FeAs (space group F-43m), point defect Va_{As}, under the most favorable growth conditions for the defect; ML-r2SCAN with HSE06 band edges (remark: further charges may be stable); E_f(q = +2, E_F = E_VBM) 1.9 eV
MgZn7Te8 (space group F-43m), point defect Te_{i}, under the most favorable growth conditions for the defect; ML-r2SCAN+rVV10 with HSE06 band edges (remark: further charges may be stable); E_f(q = +2, E_F = E_VBM) 2.0 eV
CdHf2O5 (space group Cc), point defect Va_{O}, under the most favorable growth conditions for the defect; ML-r2SCAN with HSE06 band edges (remark: further charges may be stable); E_f(q = +2, E_F = E_VBM) -4.0 eV
YF3 (space group Pnma), point defect Y_{i}, under the most favorable growth conditions for the defect; ML-r2SCAN with HSE06 band edges (remark: further charges may be stable); E_f(q = +2, E_F = E_VBM) -7.1 eV
Bi2Mo2O9 (space group Pca21), point defect Va_{Mo}, under the most favorable growth conditions for the defect; ML-r2SCAN with HSE06 band edges (remark: further charges may be stable); E_f(q = +2, E_F = E_VBM) 3.7 eV
Y4GeO8 (space group Pnma), point defect Ni_{Y}, under the most favorable growth conditions for the defect; ML-r2SCAN with HSE06 band edges (remark: further charges may be stable); E_f(q = +2, E_F = E_VBM) 0.3 eV
Cd2Ge2AsP3 (space group C2), point defect Va_{Ge}, under the most favorable growth conditions for the defect; ML-r2SCAN with HSE06 band edges (remark: further charges may be stable); E_f(q = +2, E_F = E_VBM) 1.4 eV
Cd2SnGeP4 (space group I-4), point defect Sn_{Cd}, under the most favorable growth conditions for the defect; ML-r2SCAN with HSE06 band edges (remark: further charges may be stable); E_f(q = +2, E_F = E_VBM) -0.9 eV
Zn2Re3O8 (space group P63mc), point defect Va_{Re}, under the most favorable growth conditions for the defect; ML-r2SCAN with HSE06 band edges (remark: further charges may be stable); E_f(q = +2, E_F = E_VBM) 1.7 eV
CaZnAsF (space group P4/nmm), Si on Zn's site, in the growth that favours it most; ML-r2SCAN with HSE06 band edges (remark: further charges may be stable); E_f(q = +2, E_F = E_VBM) 0.1 eV
Y2GeO5 (space group P21/c), As on O's site, in the growth that favours it most; ML-r2SCAN with HSE06 band edges (remark: further charges may be stable); E_f(q = +2, E_F = E_VBM) -1.6 eV
HgCd3Se4 (space group Pmn21), interstitial Se, in the growth that favours it most; ML-r2SCAN+rVV10 with HSE06 band edges (remark: further charges may be stable); E_f(q = +2, E_F = E_VBM) 0.9 eV
LaOF (space group P4/nmm), point defect Va_{La}, under the most favorable growth conditions for the defect; ML-r2SCAN with HSE06 band edges (remark: further charges may be stable); E_f(q = +2, E_F = E_VBM) 2.9 eV
MgZnS2 (space group Pna21), point defect S_{i}, under the most favorable growth conditions for the defect; ML-r2SCAN+rVV10 with HSE06 band edges (remark: further charges may be stable); E_f(q = +2, E_F = E_VBM) 0.6 eV
Mg3HgTe4 (space group P-43m), point defect Te_{Hg}, under the most favorable growth conditions for the defect; ML-r2SCAN+rVV10 with HSE06 band edges (remark: further charges may be stable); E_f(q = +2, E_F = E_VBM) 0.6 eV
AlRhZrO5 (space group P21/c), Co on Zr's site, in the growth that favours it most; ML-r2SCAN with HSE06 band edges (remark: further charges may be stable); E_f(q = +2, E_F = E_VBM) 1.8 eV